Estimates for ideal, clean interfaces

* R-3m MoB2(10-11) on Fm-3m LaSe(100): ML-predicted r2SCAN+rVV10 W_sep 2.27 J/m^2
* TaMoN(001) (P4/nmm) on top of Zr3O(11-23) (R-3c): ML-predicted r2SCAN+rVV10 W_sep 3.09 J/m^2
* PdCu3(100) (Pm-3m) on top of distrontium germanide (001) (Pnma): ML-predicted r2SCAN+rVV10 (remark: this method failed a lab check: work of separation) W_sep 2.01 J/m^2
* titanium carbide (100) (Fm-3m) on top of bismuth(01-15) (R-3m): ML-predicted r2SCAN+rVV10 W_sep 0.85 J/m^2
* Pna21 MgSiN2(010) on I41/a CaWO4(001): ML-predicted r2SCAN+rVV10 W_sep 2.05 J/m^2
* cesium dichloroiodide (10-11) (R-3m) on top of Th2N2Te(103) (I4/mmm): ML-predicted r2SCAN+rVV10 W_sep 1.35 J/m^2
* ErMg(111) (Pm-3m) on top of thallium(0001) (P6_3/mmc): ML-predicted r2SCAN+rVV10 W_sep 1.92 J/m^2
* strontium molybdate (001) (I4_1/a) on top of Bi2GeO5(110) (Cmc2_1): ML-predicted r2SCAN+rVV10 W_sep 0.65 J/m^2
* R-3m KLuS2(10-14) on P63/m Si3N4(10-10): ML-predicted r2SCAN+rVV10 W_sep 1.37 J/m^2
* AgMg(110) on Ta2O5(110) (B-type pentoxide structure): ML-predicted r2SCAN+rVV10 (remark: this method failed a lab check: a work of adhesion's change between two substrates) W_sep 1.32 J/m^2
* calcium fluoride (111) (Fm-3m) on top of tin telluride (111) (Fm-3m): ML-predicted r2SCAN+rVV10 W_sep 0.2 J/m^2
* osmium(0001)–scheelite-structured lead tungstate (001) interface: ML-predicted r2SCAN+rVV10 (remark: this method failed a lab check: a work of adhesion's change between two substrates) W_sep 1.11 J/m^2
* Fd-3m NdMg2(111) on P6/mmm CoSn(0001): ML-predicted r2SCAN+rVV10 W_sep 3.16 J/m^2
* Ta5B6(010) (Cmmm) on top of AlGaN2(110) (Pmc2_1) [wurtzite (10-10)]: ML-predicted r2SCAN+rVV10 (remark: this method failed a lab check: work of separation) W_sep 2.97 J/m^2
* YIr2(111) (Fd-3m) on top of TbHg(110) (Pm-3m): ML-predicted r2SCAN+rVV10 W_sep 3.13 J/m^2
* sodium(111) (Im-3m) on top of hafnium nitride (100) (Fm-3m): ML-predicted r2SCAN+rVV10 W_sep 0.64 J/m^2
* PdCoO2(01-12) (R-3m) on top of silver iodide (110) (F-43m): ML-predicted r2SCAN+rVV10 (remark: this method failed a lab check: work of separation) W_sep 0.56 J/m^2
* I4/mmm Li2CN2(101) on P-1 HfZrO4(101) [baddeleyite (-101)]: ML-predicted r2SCAN+rVV10 W_sep 1.22 J/m^2
* P6/mmm YCo5(11-21) on Fm-3m Ir(111): ML-predicted r2SCAN+rVV10 W_sep 4.71 J/m^2
* Ta3AlC2(0001) (P6_3/mmc) on top of magnesium bromide (0001) (P-3m1): ML-predicted r2SCAN+rVV10 (remark: this method failed a lab check: work of separation) W_sep 0.2 J/m^2
* TiRe(100) (Pm-3m) on top of thulium oxysulfide (0001) (P-3m1): ML-predicted r2SCAN+rVV10 (remark: this method failed a lab check: work of separation) W_sep 2.57 J/m^2
* Fm-3m NiSi2(111) on P63/mmc AlTi4N3(0001): ML-predicted r2SCAN+rVV10 W_sep 4.11 J/m^2
* Pnma SrRuO3(010) on P6/mmm NbAu2(11-20): ML-predicted r2SCAN+rVV10 W_sep 3.08 J/m^2
* nickel monoboride (110) (Cmcm) on top of Ba2Nb5O9(001) (P4/mmm): ML-predicted r2SCAN+rVV10 W_sep 1.7 J/m^2
* Pm-3m ZrRu(110) on Fm-3m K2Se(111): ML-predicted r2SCAN+rVV10 (remark: this method failed a lab check: work of separation) W_sep 0.86 J/m^2
* P-62m TaN(10-11) on P6322 Ni3N(11-21): ML-predicted r2SCAN+rVV10 W_sep 3.46 J/m^2
* Ta2AlC(0001) (P6_3/mmc) on top of zirconium diboride (10-11) (P6/mmm): ML-predicted r2SCAN+rVV10 W_sep 4.61 J/m^2
* C2/m MgV2O6(10-1) on Pm-3m KTaO3(110): ML-predicted r2SCAN+rVV10 W_sep 0.7 J/m^2
* Pm-3m LaPd3(110) on Pmn21 WTe2(001): ML-predicted r2SCAN+rVV10 W_sep 1.34 J/m^2
* iron platinum (101) (P4/mmm) on top of Fe3Al2Si4(021) (Cmcm): ML-predicted r2SCAN+rVV10 W_sep 3.79 J/m^2
* sodium(110) (Im-3m) on top of InGaO3(10-10) (P6_3/mmc): ML-predicted r2SCAN+rVV10 (remark: this method failed a lab check: work of separation) W_sep 1.5 J/m^2
* palladium diarsenide (100) (Pa-3) on top of CoPt(001) (P4/mmm): ML-predicted r2SCAN+rVV10 W_sep 3.05 J/m^2